Zn in W at 600 K | ML-r2SCAN | intergranular segregation free energy -0.91 eV
(101)-oriented IrO16Ti7 surface in P1 | ML-r2SCAN | surface energy σ 1.07 J/m2